Compound & Symmetry & Theory & Formation energy with SOC [eV atom⁻¹] \\
\hline
VAu12Sn3 & P4/mmm & ML-r2SCAN & 0.0 \\